compound	method	dens. [g/cm^3]
non-crystalline SiAlLaYON (26.4 at.% Si, 7.9 at.% Al, 2.8 at.% La, 2.4 at.% Y, 37.6 at.% O and 23.1 at.% N)	an ML model of a learned potential	3.23